Surrogate-model predictions

rutile SnO2 [P42/mnm], Hf on Sn's site next to Si on Sn's site / ML-predicted HSE (remark: shallow levels aren't counted) / (0/+1) level relative to the valence band maximum: 0.63 eV
ordered Hf₀.₅Zr₀.₅O₂ [Pc], Ba_Zr-N_O pair, alloy in an ordered configuration / ML-predicted HSE (remark: shallow levels aren't counted) / (-3/-1) level relative to the valence band maximum: 2.8 eV
wurtzite GaN [P63mc], C on Ga's site next to interstitial O / surrogate HSE (remark: shallow levels aren't counted) / (-1/+1) level relative to the valence band maximum: 2.1 eV
beta-Ga₂O₃, Na_Ga-Sn_Ga pair / ML-HSE (remark: shallow levels aren't counted) / (+1/+2) level relative to the valence band maximum: 0.38 eV
m-HfO₂, C_Hf-Kᵢ pair / surrogate HSE (remark: shallow levels aren't counted) / (+2/+3) level relative to the valence band maximum: 0.25 eV
monoclinic ZrO₂, In_Zr-N_O pair / estimated HSE (remark: shallow levels aren't counted) / (+3/+4) level relative to the valence band maximum: 1.01 eV
theta-Al₂O₃ [C2/m], Sc_Al-Cᵢ pair / ML-HSE (remark: shallow levels aren't counted) / (+1/+2) level relative to the valence band maximum: 1.68 eV
tetragonal SrTiO3 [I4/mcm], Nb on Sr's site next to interstitial K / estimated HSE (remark: shallow levels aren't counted) / (+3/+4) level relative to the valence band maximum: 2.32 eV
AlAs, Ga_As-Cᵢ pair / ML-HSE (remark: shallow levels aren't counted) / (0/+1) level relative to the valence band maximum: 0.39 eV
hexagonal La₂O₃ [P3̄m1], Na_La-Niᵢ pair / ML-predicted HSE (remark: shallow levels aren't counted) / (0/+1) level relative to the valence band maximum: 1.24 eV
diamond cubic Si [Fd-3m], interstitial H next to interstitial Na / ML-estimated HSE (remark: shallow levels aren't counted) / (0/+2) level relative to the valence band maximum: 0.14 eV
molybdenite (MoS₂) [P6₃/mmc], Ge_Mo-V_Mo pair / ML-predicted HSE (remark: shallow levels aren't counted) / (-1/0) level relative to the valence band maximum: 0.16 eV
GaSb, Nb_Ga-Zn_Ga pair / ML-predicted HSE (remark: shallow levels aren't counted) / (-1/0) level relative to the valence band maximum: 0.05 eV
zircon-type HfSiO₄, Ga_Si-Zr_Hf pair / surrogate HSE (remark: shallow levels aren't counted) / (0/+1) level relative to the valence band maximum: 0.28 eV
cubic Sc2O3 [Ia-3], Mo on Sc's site next to interstitial F / estimated HSE (remark: shallow levels aren't counted) / (+1/+2) level relative to the valence band maximum: 1.98 eV
ZnO, Mg_Zn-P_O pair / ML-estimated HSE (remark: shallow levels aren't counted) / (0/+1) level relative to the valence band maximum: 1.02 eV